Sn$_2$CoSe$_2$O$_6$Br$_2$ [No. 58] | ML-r²SCAN+U and HSE06 | maximum polar LO phonon wavenumber: 831 1/cm
CrNaCs$_2$Br$_6$ [No. 164] | ML-r²SCAN+U+rVV10 shifted to the HSE06 gap | estimated absorption threshold measured from the band-gap energy: 0.197 eV
Au$_2$SiBi$_3$ [No. 44] | ML-r²SCAN+rVV10 | Pugh's ratio B/G: 4.41
CuCr$_2$F$_{10}$N$_2$ [No. 14] | ML-r²SCAN+U | energy offset ΔE to the next same-spin valence band: 0.003 eV